# Surrogate-model predictions for real and hypothetical materials (not first-principles results)

crystal & space group & case & theory & remark & result \\
\hline
orthorhombic Ge$_2$ON$_2$ & No. 51 & nitrogen self-interstitial & ML-HSE06 hybrid DFT & further charges may be stable & charge-state transition level (1+/0) referenced to the VBM 1.13 eV \\
Co2CrIrS8 & Cmmm & - & ML-HSE06 hybrid DFT & - & predicted band gap 0.00 eV \\
monoclinic FeMgLaSrO$_6$ & No. 8 & - & ML-r2SCAN+rVV10 & - & modulus of rigidity (G) 86 GPa \\
monoclinic Zn$_9$Au$_3$La & No. 12 & (001) face & ML-r2SCAN meta-GGA & - & surface energy σ 1.02 J/m^2 \\
tetragonal RhNiYbAs$_2$ & No. 129 & - & ML-r2SCAN meta-GGA & - & intraband plasma frequency 3.30 eV \\
rhombohedral Eu$_2$MnTePt$_4$ & No. 166 & - & ML-r2SCAN meta-GGA & - & K$_0$ 100 GPa \\
amorphous SiO$_2$/HfO$_2$ interface with 3.6×10¹⁴ silver atoms per cm² added as an oxide layer & - & - & ML-r2SCAN meta-GGA & a learned potential made the glass; this method failed a lab check; the HfO2 is largely crystalline & V$_{th}$ shift -0.945 V \\
orthorhombic Pt$_3$Mn$_2$Ti & No. 65 & - & ML-r2SCAN meta-GGA & - & formation energy from the elements -0.84 eV/atom \\